Estimates, from a fitted model

Columns: ML-estimated bandgap [eV]; ML-estimated thermal conductivity [W/(m K)]
Rb4BaSe3: 3.01 1.3
Ba0.5Ge0.5Se: 1.83 1.0
Zn6Se4.5Te0.5Br2: 2.48 1.8
H0.8O0.2Br: 2.96 1.1
Sr2CaMoS6: 1.61 1.2
Cs4CaBr6: 6.36 0.52
Nd4ZnGa2Ge3Se16: 1.83 0.8
Tl2Ag3Sb3S7: 1.89 0.40
KZrAgS3: 1.88 0.9
Cs2Sn0.8In0.2I5.91: 1.23 0.35
NaTlTe2: 0.71 0.70
CsGeAsS5: 2.55 1.0
Zn0.802Be0.2Te0.97Sb0.028: 2.44 5.1
RbZnBO3: 4.37 2.1
K2TiCl5.95F0.05: 2.41 0.9
CuBiSeBr2: 1.06 0.69
ClDyIrO3: 0.91 3.8
Cs3BAs2: 1.90 0.9
Ba4Sb3Se8I: 1.46 0.51
La2OCl4: 6.14 1.4
potassium hexachloroplumbate (K2PbCl6): 2.96 0.80
LiAuBr4: 1.73 0.69
Al6Cd3Ag4Hg2S16: 2.51 0.62
SnIn2Se: 0.25 2.1
ScBiTe3: 0.26 1.0
Rb0.27Cs0.73Cl: 7.98 0.71
La1.97Ca1.03Te4: 1.37 1.1
Sr2CoAg2Te0.2Se2O1.8: 1.46 1.1
YBiW2S9: 1.44 1.2
CsYb7Se11: 1.36 1.0
Er(AlS2)3: 3.05 1.5
Rb4NdBi3Te8: 0.60 0.46